ML-r2SCAN gives PdCu2 [Fm-3m] a highest phonon frequency of 241 cm-1.

ML-r²SCAN+rVV10 predicts that MgCl₂ [P3̄m1] has a highest phonon frequency of 401 cm-1.

ML-r2SCAN predicts that Ni₂MgSiSeS₃ [Cm] has a highest phonon frequency of 543 cm-1.

ML-r²SCAN+U gives MgGaCrO₄ [Imma] a highest phonon frequency of 735 cm-1.

ML-r2SCAN gives LaGaOSe₂ [Pca2₁] a highest phonon frequency of 505 cm-1.

ML-r2SCAN gives KGaSiPd₆ [P3m1] a highest phonon frequency of 353 cm-1.

ML-r²SCAN+rVV10 gives BaErAuSe3 [Cmcm] a highest phonon frequency of 198 cm-1.

ML-r2SCAN gives K₂TaO₃ [C2/m] a highest phonon frequency of 724 cm-1.

ML-r2SCAN gives Ti₅Te₂W₁₀Se₄ [I4/mmm] a highest phonon frequency of 318 cm-1.

ML-r²SCAN+rVV10 gives C₃H₁₀Br₃HgN [P2₁/c] a highest phonon frequency of 3286 cm-1.

ML-r2SCAN predicts that SrPtO₂ [P6₃/mmc] has a highest phonon frequency of 694 cm-1.

ML-r2SCAN predicts that PdPtTeO₆ [C2/c] has a highest phonon frequency of 681 cm-1.